Estimates, from a fitted model

Columns: ML-estimated volume per atom [Å³]; ML-estimated highest zone-centre phonon frequency [wavenumbers]; ML-estimated enthalpy of formation [eV/atom]
CdC₄Br₁₀Cl₄N₂F₆ = 25.7 1550 -0.54
LiVBaO₄ = 14.53 912 -2.85
CuP3S3 = 20.3 562 -0.26
ScV₂Na₃O₈ = 13.22 924 -2.68
YNaTe₃O₈ = 16.03 773 -1.84
F₁₈RhSb₃ (P-3c1) = 13.80 711 -2.25
AlBa₃Br₃F₆ = 21.1 563 -3.59
H₂SN₂Cl₂O₄ = 14.64 2989 -0.36
Dy₂₁Cs₆HSe₃₄ = 29.7 305 -2.01
YbNaAs₄O₁₂ = 13.15 984 -1.95
H₂C₇IBr₂N = 17.22 3380 0.20
NaInSe2S6 (Pnma) = 24.9 431 -0.40
Te₃Tl₃Ge = 32.6 195 -0.28
Ag₂NiAs₂ = 16.88 246 -0.06
BaTiN₂O₆ (R-3) = 13.42 1251 -1.68
Ag₂SrO₂ = 16.56 472 -1.33
AlH₅NCF₄ = 8.54 2893 -1.70
Ag₂TlTbS₃ = 22.9 307 -0.96
CsCu2H2Hf3Br3O = 19.19 1036 -1.19
SbH₆N₂F₄.₅Cl₀.₅ = 10.58 2677 -1.15
Si₂₂F₁₄ = 16.97 594 -1.34
Ca₃LiBa₂O₆ (Fmmm) = 15.69 550 -2.97
PH6AuV4N2F6 = 10.55 1959 -1.56
NbNa₄N₃ = 15.81 781 -0.59